Correction: the ML-estimated lattice part of the thermal conductivity of Ho5Fe2Te2 is 3.01 W/m·K.